Task: estimate the ML-r²SCAN+U result for AlV3O8 in P1 (at 300 K).
Answer: κ_lat 8 W/mK